compound, space group, case, functional, remark, result
Sr(OH)Cl, #186, -, ML-DFT (r2SCAN), -, hole effective mass mp* 4.8 mₑ
YSF, P4/nmm, interstitial H, ML-hybrid DFT (HSE06), further charges may be stable, (1+/0) donor level above the valence band 2.27 eV
Ta₃CoB₇, #63, -, ML-DFT (r2SCAN), -, G-modulus 209 GPa
CaHf0.25Sn0.75O3/SrSnO3 on KTa0.5Nb0.5O3(001), -, -, an ML model of a dielectric-dependent hybrid with spin–orbit coupling, this method failed a lab check, conduction-band offset (SrSnO₃ minus CaHf₀.₂₅Sn₀.₇₅O₃) -1.07 eV
CuZn3InS5, P1, Al on Zn's site, ML-r²SCAN with HSE06 band edges, further charges may be stable, (1+/0) donor level above the valence band 2.16 eV
Y₅CoAg₂Sn₆Se₉, #47, -, ML-DFT (r2SCAN), -, G-modulus 32.5 GPa
CaPd2Bi2, I4/mmm, -, ML-DFT (r2SCAN), -, resistivity ρ at 300 K 37.7 μΩ-cm
GaN–a-Ga₂Zn₂O₅ interface, -, -, ML-r²SCAN with hybrid band edges, a learned potential made the glass; this method failed a lab check, conduction-edge offset (Ga₂Zn₂O₅ relative to GaN) -0.02 eV
ordered Mg₁.₅Cd₁.₅Au (112̄0), #160, -, ML-DFT (r2SCAN), -, γ_surf 0.73 J m-2
monoclinic double perovskite Sr₂CoWO₆, -, -, ML-r²SCAN+U, -, hole effective mass mp* 5.2 mₑ
Bi₃VO₇, #87, -, ML-DFT (r2SCAN), -, me* 1.70 mₑ
Ta₂C on an In₂AsP(001) substrate, -, -, ML-r²SCAN with HSE06 band edges, this method failed a lab check, n-type SBH -0.09 eV